{"compound": "LaPb3 on SiGe(001)", "method": "ML-r²SCAN", "γ_int [J m⁻²]": 0.38}
{"compound": "non-crystalline Si0.51La0.29Mg0.2Ox", "method": "ML-r2SCAN+rVV10", "remark": "a learned potential made the glass", "mass density (ρ) [g/cm³]": 3.96}